# Predictions of a model fitted to DFT (not simulated directly)

- AlSb (F-43m), Sb migration by the interstitial mechanism, path: the easiest: ML-r²SCAN+rVV10 on a learned potential's paths diffusion barrier 0.52 eV
- Ni3Ge4 (C2/m), Ni migration by the vacancy mechanism, path: the easiest: ML-r²SCAN on a learned potential's paths diffusion barrier 1.19 eV
- Cd4TeSe3 (P-43m), Se migration by the interstitial mechanism, path: the easiest: ML-r²SCAN+rVV10 on a learned potential's paths diffusion barrier 0.42 eV
- orthorhombic BaSnO3 (Imma, No. 74), Ba vacancy migration, ion charge: 2, path: the easiest: ML-r²SCAN on a learned potential's paths diffusion barrier 4.09 eV
- Ir2AlSb (I4/mmm), Ir migration by the vacancy mechanism, path: the easiest: ML-r²SCAN on a learned potential's paths diffusion barrier 2.37 eV
- orthorhombic BaAgScS3 (Cmcm, No. 63), Ba vacancy migration, ion charge: 2, path: the easiest: ML-r²SCAN+rVV10 on a learned potential's paths diffusion barrier 1.74 eV
- hexagonal FeGa3 (P63/mmc, No. 194), Ga vacancy migration, path: the easiest: ML-r²SCAN on a learned potential's paths diffusion barrier 0.44 eV
- monoclinic AgLa4O6F (C2, No. 5), Ag vacancy migration, ion charge: 1, path: the easiest: ML-r²SCAN on a learned potential's paths diffusion barrier 0.81 eV
- BaGeTe2 (P-4m2), Te migration by the interstitial mechanism, path: the easiest: ML-r²SCAN+rVV10 on a learned potential's paths diffusion barrier 0.27 eV
- orthorhombic Ca2SnO4 (Imma, No. 74), Ca vacancy migration, ion charge: 2, path: the easiest: ML-r²SCAN on a learned potential's paths diffusion barrier 0.69 eV
- monoclinic K2GaNi2P2S10 (Cm, No. 8), K vacancy migration, ion charge: 1, path: the easiest: ML-r²SCAN on a learned potential's paths diffusion barrier 0.53 eV
- cubic Be3N2 (Ia-3, No. 206), Be vacancy migration, ion charge: 2, path: the easiest: ML-r²SCAN on a learned potential's paths diffusion barrier 1.08 eV
- Mg2GeO4 (Pnma), Mg migration by the vacancy mechanism, charge: 2, path: the easiest: ML-HSE06 on a learned potential's paths diffusion barrier 0.77 eV
- fcc Cu, Cu vacancy migration, path: the easiest: ML-r²SCAN on a learned potential's paths diffusion barrier 0.80 eV
- BaV2O6 (C222), Ba migration by the vacancy mechanism, charge: 2, path: the easiest: ML-r²SCAN on a learned potential's paths diffusion barrier 1.68 eV
- zincblende MgTe, Te vacancy migration, ion charge: -2, path: the easiest: ML-HSE06 on a learned potential's paths diffusion barrier 1.33 eV
- Co2Si (Fm-3m), Co migration by the vacancy mechanism, charge: 2, path: the easiest: ML-r²SCAN on a learned potential's paths diffusion barrier 1.31 eV
- BaCuO2 (Cmcm), Ba migration by the vacancy mechanism, charge: 2, path: the easiest: ML-HSE06 on a learned potential's paths diffusion barrier 1.33 eV
- cubic Sc3YO6 (Ia-3, No. 206), interstitial O diffusion, ion charge: -2, path: the easiest: ML-r²SCAN on a learned potential's paths diffusion barrier 1.09 eV
- monoclinic Tl2C3 (C2/m, No. 12), interstitial Tl diffusion, ion charge: 2, path: the easiest: ML-r²SCAN on a learned potential's paths diffusion barrier 0.29 eV
- cubic Rb3TaS4 (I-43m, No. 217), Rb vacancy migration, ion charge: 1, path: the easiest: ML-HSE06 on a learned potential's paths diffusion barrier 0.33 eV
- tetragonal SnO2 (P42/mnm, No. 136), O vacancy migration, path: the easiest: ML-r²SCAN on a learned potential's paths diffusion barrier 1.40 eV
- triclinic C7H10CuN2O6 (P-1, No. 2), H vacancy migration, ion charge: 3, path: the easiest: ML-r²SCAN on a learned potential's paths diffusion barrier 0.72 eV
- C-type Pr2O3, O vacancy migration, ion charge: -2, path: the easiest: ML-r²SCAN on a learned potential's paths diffusion barrier 0.85 eV
- monoclinic Tl2UV2S6 (C2/m, No. 12), vanadium vacancy migration, ion charge: 1, path: the easiest: ML-HSE06 on a learned potential's paths diffusion barrier 1.39 eV
- Mg2HgTe3 (P61), Te migration by the interstitial mechanism, path: the easiest: ML-r²SCAN+rVV10 on a learned potential's paths diffusion barrier 0.26 eV
- orthorhombic LuPtCu (Pnma, No. 62), interstitial Pt diffusion, path: the easiest: ML-r²SCAN on a learned potential's paths diffusion barrier 0.68 eV
- triclinic CaAlGaO4 (P-1, No. 2), O vacancy migration, ion charge: -2, path: the easiest: ML-r²SCAN on a learned potential's paths diffusion barrier 0.81 eV
- orthorhombic Ba2HfO4 (Pbam, No. 55), O vacancy migration, ion charge: -2, path: the easiest: ML-r²SCAN on a learned potential's paths diffusion barrier 0.42 eV
- Na6Ho6B6Mo5P4O46 (Pm), Na migration by the vacancy mechanism, charge: 1, path: the easiest: ML-HSE06 on a learned potential's paths diffusion barrier 1.03 eV
- CsNpBS4 (P21/m), Cs migration by the vacancy mechanism, charge: 1, path: the easiest: ML-HSE06 on a learned potential's paths diffusion barrier 0.55 eV
- trigonal Cd4Ta2O9 (P-3c1, No. 165), Cd vacancy migration, ion charge: 2, path: the easiest: ML-r²SCAN on a learned potential's paths diffusion barrier 0.76 eV